About these data: all values are estimated by a machine-learned model of the named method and are neither calculated nor measured. Some random noise has been added.

The relaxed work of separation (impurity left on the energetically preferred surface) for the Al3Sc(111)-on-FeB-type HfSi(210) interface carrying F at a dose of 1.9e14 cm^-2 (remark: this method has passed no lab check, and failed one on pairs that react), according to ML-estimated r2SCAN+rVV10, is about 1.7 J/m².
The short answer is that the ML-estimated r2SCAN relaxed work of adhesion for a film of In(101) on β-YF3-type YF3(111) with H impurities at 5.0e14 cm⁻² at the interface (remark: not checked against measurements) is 0.2 J/m².
Within ML-estimated r2SCAN, the work of separation (relaxed separated slabs minus the joined interface, per unit area, with the impurity on its preferred side) for a layer of TiAl(101) on a substrate of anti-CdI2-type Ta2C(01-12) with 8.8 atoms/nm² of C sandwiched between them (remark: not checked against measurements) comes to 3.2 J/m².
ML-estimated r2SCAN+rVV10 predicts the interfacial work of separation for a layer of TiN(001) on a substrate of V2C(110) (ζ-Fe2N structure) with C at 0.50 monolayer coverage sandwiched between them (remark: this method has passed no lab check, and failed one on pairs that react) to be 1.46 J/m².
The value we adopt for the ML-estimated r2SCAN relaxed adhesion energy (work per area to split the interface, minimized over which surface keeps the impurity) of the Ti(0001)/Bi2O3(-101) (bismite structure) stack with 0.80 ML of O between the layers (remark: not checked against measurements) is 3.23 J/m2.
In ML-estimated r2SCAN, the impurity-modified work of separation associated with the Ag(111)/Ta-ended aluminium diboride-type TaB2(0001) junction incorporating 12.1 atoms/nm² of Cl (remark: not checked against measurements) is 0.2 J/m2.
For a film of TiAl(101) on Hf-ended SrHfO3(101) (orthorhombic perovskite structure) with Cl impurities at 2.3e14 cm⁻² at the interface (remark: this method failed a lab check: a work of adhesion's change between two substrates), ML-estimated r2SCAN+rVV10 gives the separation energy per unit area (after relaxation, impurity kept on the side that minimizes the energy) as 0.59 J/m2.
ML-estimated r2SCAN puts the relaxed separation work for Nb(110)/SrO-ended cubic perovskite-type SrTiO3(001) with an amount of F equivalent to 0.20 ML between film and substrate (remark: not checked against measurements) at about 0.6 J/m2.
Q: What is the ML-estimated r2SCAN+rVV10 work of separation (relaxed, with the impurity staying on whichever surface gives the lower energy) for an interface holding 1.1e15 C atoms per square centimetre between W(110) and baddeleyite-type HfO2(-111) (remark: this method failed a lab check: a work of adhesion's change between two substrates)? A: 1.17 J/m2.
We consider Rh(111)/OsO2(101) (rutile structure) with 2.0 atoms of Cl per square nanometre between film and substrate (remark: this method has passed no lab check, and failed one on pairs that react), for which the ML-estimated r2SCAN+rVV10 work of adhesion (energy per area to part the interface into relaxed surfaces, leaving the impurity where the energy is lower) is 1.5 J/m2.
The ML-estimated r2SCAN+rVV10 number for the interfacial work of separation of the Zr(0001)/Hf-ended HfB2(0001) (aluminium diboride structure) interface with H at an areal density of 3.4 nm^-2 (remark: this method has passed no lab check, and failed one on pairs that react) is about 3.7 J/m².
Method: ML-estimated r2SCAN+rVV10; property: relaxed work of adhesion; structure: the interface between Sn(100) and ζ-Fe2N-type W2C(111) containing B at a dose of 8.2e14 cm^-2 (remark: this method has passed no lab check, and failed one on pairs that react); value: about 1.3 J/m2.
The ML-estimated r2SCAN value of the relaxed work of separation (cost per unit area of detaching the film, with the impurity on the more favourable face) for Pd(111) deposited over 14.0 O atoms per square nanometre on rutile-type SnO2(110) (remark: not checked against measurements) is 0.7 J/m2.
For a layer of Zn(0001) on a substrate of CrB-type NbB(111) with an amount of N equivalent to 0.43 ML sandwiched between them (remark: this method has passed no lab check, and failed one on pairs that react), the ML-estimated r2SCAN+rVV10 work of separation (relaxed, with the impurity staying on whichever surface gives the lower energy) is 1.1 J/m².
For reference, the ML-estimated r2SCAN work of separation (relaxed separated slabs minus the joined interface, per unit area, with the impurity on its preferred side) for In(101) deposited over 1.9 atoms of Zr per square nanometre on SiC(11-20) (4H structure) (remark: not checked against measurements) is 1.7 J/m².
If ML-estimated r2SCAN is used for an overlayer of Ru(0001) on MgGa2O4(001) (spinel structure) with 0.86 ML of H at the buried interface (remark: not checked against measurements), the resulting relaxed separation work (lower of the values for leaving the impurity on the film or on the substrate) is about 0.15 J/m2.
Entry for an interface holding 6.1e14 C atoms per square centimetre between NiAl(110) and Mo2C(111) (ζ-Fe2N structure) (remark: this method has passed no lab check, and failed one on pairs that react): ML-estimated r2SCAN+rVV10 relaxed separation work = 2.92 J/m2.
